crystal & space group & case & method & specific surface energy [J/m^2] \\
\hline
Na$_2$PdCl$_6$(111) & P2$_1$/c & - & ML-r2SCAN+rVV10 & 0.25 \\
EuHfGe$_2$O$_7$(110) & C2 & - & ML-DFT (r2SCAN) & 0.93 \\
Nb$_4$GaPC$_2$(10-12) & P-6m2 & - & ML-DFT (r2SCAN) & 2.23 \\
Fr$_2$BaP$_2$O$_6$(0001) & R-3m & - & ML-DFT (r2SCAN) & 0.25 \\
Ti9B2N8 & R-3m & (10-17) surface & ML-DFT-PBEsol & 1.95 \\
Zr$_9$O$_2$N$_4$(10-10) & P-3c1 & - & ML-DFT (r2SCAN) & 2.05 \\
RhBeSb(113) & P4/nmm & - & ML-DFT (r2SCAN) & 0.89 \\
K8Na4AlFe3O12 & C2 & (111) surface & ML-DFT (r2SCAN) & 0.56 \\